Calculated results with some random noise added

{"formula": "4H-SiC", "case": "complex of B replacing Si and Ge replacing Si", "xc": "approximate hybrid DFT (HSE06)", "remark": "at or just beyond a band edge in HSE06", "(+/0) thermodynamic transition level above the valence band edge [eV]": 0.06}
{"formula": "alpha-Al2O3", "case": "complex of C replacing Al and Si replacing Al", "xc": "approximate hybrid DFT (HSE06)", "(+/0) thermodynamic transition level above the valence band edge [eV]": 4.3}
{"formula": "β-Si3N4", "sg": "P63/m", "case": "N vacancy", "xc": "approximate hybrid DFT (HSE06)", "(2−/3−) thermodynamic transition level above the valence band edge [eV]": 5.47}
{"formula": "baddeleyite-type HfO2", "case": "complex of Sc replacing Hf and Y replacing Hf", "xc": "approximate hybrid DFT (HSE06)", "remark": "the host may rearrange around Sc_Hf–Y_Hf(+1)", "(+/0) thermodynamic transition level above the valence band edge [eV]": 0.7}
{"formula": "InGaZnO4", "sg": "P2/m", "case": "complex of Li replacing Zn and a Ga vacancy defect, ordered alloy structure", "xc": "approximate hybrid DFT (HSE06)", "remark": "Li_Zn–v_Ga(-3) can rearrange into a lower defect; Li_Zn–v_Ga(-4) can rearrange into a lower defect; Li_Zn–v_Ga(-4) may not be converged; Li_Zn–v_Ga can rearrange into a lower defect", "(3−/4−) thermodynamic transition level above the valence band edge [eV]": 2.24}
{"formula": "C", "sg": "Fd-3m", "case": "Sn on C's site next to Sn on C's site", "xc": "approximate hybrid DFT (HSE06)", "remark": "Sn_C–Sn_C(+1) may not be converged; Sn_C–Sn_C(0) may not be converged", "(+/0) thermodynamic transition level above the valence band edge [eV]": 2.09}
{"formula": "periclase (MgO)", "case": "complex of F replacing O and an O vacancy defect", "xc": "approximate hybrid DFT (HSE06)", "(3+/2+) thermodynamic transition level above the valence band edge [eV]": 1.9}
{"formula": "wurtzite GaN", "sg": "P63mc", "case": "complex of Be replacing Ga and Mg replacing Ga", "xc": "approximate hybrid DFT (HSE06)", "(−/2−) thermodynamic transition level above the valence band edge [eV]": 1.17}